{"formula": "TiO₂-Y₂O₃-SrO glass (molar ratio 65.1:16.3:18.6)", "xc": "ML-r2SCAN meta-GGA", "remark": "a learned potential made the glass", "static dielectric constant": 21.4}
{"formula": "ZrO₂-Nb₂O₅-GeO₂ glass (molar ratio 67.5:27.4:5.1)", "xc": "ML-r2SCAN meta-GGA", "remark": "a learned potential made the glass", "static dielectric constant": 22.5}
{"formula": "amorphous Al89Hf6La5 oxynitride with 8% N", "xc": "ML-r2SCAN meta-GGA", "remark": "a learned potential made the glass", "static dielectric constant": 10.3}
{"formula": "Ga₀.₇₁Al₀.₂₉O₀.₈₆N₀.₄₂ glass", "xc": "ML-r2SCAN meta-GGA", "remark": "a learned potential made the glass", "static dielectric constant": 11.3}
{"formula": "ZnO-GeO₂-In₂O₃ glass (molar ratio 61.4:32.8:5.8)", "xc": "ML-r2SCAN meta-GGA", "remark": "a learned potential made the glass", "static dielectric constant": 11.7}
{"formula": "Te₃₀Ag₂₉S₂₃Ge₁₈ glass", "xc": "ML-r2SCAN meta-GGA", "remark": "a learned potential made the glass", "static dielectric constant": 21.3}
{"formula": "amorphous Se87Sn6In4W3 oxide", "xc": "ML-r2SCAN meta-GGA", "remark": "a learned potential made the glass", "static dielectric constant": 10.0}
{"formula": "amorphous Si71C25N4 at 2.417 g/cm³", "xc": "ML-r2SCAN meta-GGA", "remark": "a learned potential made the glass", "static dielectric constant": 16.6}
{"formula": "Ta₀.₅₆Y₀.₃₅Zr₀.₀₉O₁.₂₃N₀.₅₈ glass", "xc": "ML-r2SCAN meta-GGA", "remark": "a learned potential made the glass", "static dielectric constant": 23.1}
{"formula": "amorphous Zr84Fe13Li3 oxide", "xc": "ML-r2SCAN meta-GGA", "remark": "a learned potential made the glass", "static dielectric constant": 23.0}
{"formula": "amorphous Sn64Mg19Zn17 oxide", "xc": "ML-r2SCAN meta-GGA", "remark": "a learned potential made the glass", "static dielectric constant": 14.0}
{"formula": "Te₄₆Sb₂₈As₂₆ glass", "xc": "ML-r2SCAN meta-GGA", "remark": "a learned potential made the glass", "static dielectric constant": 37.6}
{"formula": "amorphous germanium silicon aluminum oxynitride (Ge₀.₆₈Si₀.₂₆Al₀.₀₆O₀.₇₈₈N₀.₇₈₈)", "xc": "ML-r2SCAN meta-GGA", "remark": "a learned potential made the glass", "static dielectric constant": 8.9}
{"formula": "amorphous Zn56Se28W16 oxide", "xc": "ML-r2SCAN meta-GGA", "remark": "a learned potential made the glass", "static dielectric constant": 11.3}
{"formula": "Si₀.₈₃Zr₀.₁₇O₀.₁N₁.₂₇ glass", "xc": "ML-r2SCAN meta-GGA", "remark": "a learned potential made the glass", "static dielectric constant": 11.2}
{"formula": "La₀.₆₃Si₀.₁₉Mg₀.₁₈O₀.₈₃N₀.₄₅ glass", "xc": "ML-r2SCAN meta-GGA", "remark": "a learned potential made the glass", "static dielectric constant": 23.2}
{"formula": "Se₆₀Sb₂₂Ge₁₈ glass", "xc": "ML-r2SCAN meta-GGA", "remark": "a learned potential made the glass", "static dielectric constant": 16.9}
{"formula": "amorphous Ti36Sc34Ta21Mg9 oxide", "xc": "ML-r2SCAN meta-GGA", "remark": "a learned potential made the glass", "static dielectric constant": 22.8}
{"formula": "ZnO-GeO₂-WO₃ glass (molar ratio 42:41:17)", "xc": "ML-r2SCAN meta-GGA", "remark": "a learned potential made the glass", "static dielectric constant": 10.1}
{"formula": "WO₃-TeO₂ glass (molar ratio 74:26)", "xc": "ML-r2SCAN meta-GGA", "remark": "a learned potential made the glass", "static dielectric constant": 15.9}
{"formula": "S₅₈Nb₄₂ glass", "xc": "ML-r2SCAN meta-GGA", "remark": "a learned potential made the glass", "static dielectric constant": 18.8}
{"formula": "SiO₂-P₂O₅-TiO₂ glass (molar ratio 85.6:7:7.5)", "xc": "ML-r2SCAN meta-GGA", "remark": "a learned potential made the glass", "static dielectric constant": 4.24}
{"formula": "La₂O₃-Al₂O₃-Sc₂O₃ glass (molar ratio 51:32:17)", "xc": "ML-r2SCAN meta-GGA", "remark": "a learned potential made the glass", "static dielectric constant": 19.5}
{"formula": "Si₀.₇₇Mg₀.₁₄Al₀.₀₆B₀.₀₃O₁.₁₃N₀.₄₆ glass", "xc": "ML-r2SCAN meta-GGA", "remark": "a learned potential made the glass", "static dielectric constant": 6.23}
{"formula": "B₂O₃-SiO₂-GeO₂ glass (molar ratio 23.5:39.5:37)", "xc": "ML-r2SCAN meta-GGA", "remark": "a learned potential made the glass", "static dielectric constant": 4.21}
{"formula": "SiO₂-CaO-La₂O₃-P₂O₅ glass (molar ratio 78:12.1:5.5:4.4)", "xc": "ML-r2SCAN meta-GGA", "remark": "a learned potential made the glass", "static dielectric constant": 6.37}
{"formula": "Se₆₁Ga₂₃Te₉In₇ glass", "xc": "ML-r2SCAN meta-GGA", "remark": "a learned potential made the glass", "static dielectric constant": 14.9}
{"formula": "HfO₂-ZrO₂-GeO₂ glass (molar ratio 67:29:4)", "xc": "ML-r2SCAN meta-GGA", "remark": "a learned potential made the glass", "static dielectric constant": 20.1}
{"formula": "Li₂O-SiO₂-In₂O₃-Ga₂O₃ glass (molar ratio 25.6:49.6:21.8:3)", "xc": "ML-r2SCAN meta-GGA", "remark": "a learned potential made the glass", "static dielectric constant": 9.3}
{"formula": "amorphous In60Ge21Hf14Sn5 oxide", "xc": "ML-r2SCAN meta-GGA", "remark": "a learned potential made the glass", "static dielectric constant": 15.0}
{"formula": "ZrO₂-doped SnO₂ glass (19 mol% ZrO₂)", "xc": "ML-r2SCAN meta-GGA", "remark": "a learned potential made the glass", "static dielectric constant": 15.7}
{"formula": "amorphous Ge94Y6 oxynitride with 5% N", "xc": "ML-r2SCAN meta-GGA", "remark": "a learned potential made the glass", "static dielectric constant": 7.04}